Machine-learning estimates, not calculations

Compound & Method & Remark & W$_{sep}$ [J m-2] \\
\hline
TiN (100) [Fm-3m]/HoHg (110) [Pm-3m] & ML-r²SCAN+rVV10 & - & 1.82 \\
C2/m CoGe(100) on R-3c InBO3(10-11) & ML-r²SCAN+rVV10 & this method failed a lab check: work of separation & 1.28 \\
Al$_3$Sc (111) on top of ZnTiO$_3$ (0001) & ML-r²SCAN+rVV10 & this method failed a lab check: a work of adhesion's change between two substrates & 1.28 \\
Ni$_2$Si (001) [Pnma]/PrMg (111) [Pm-3m] & ML-r²SCAN+rVV10 & - & 3.35 \\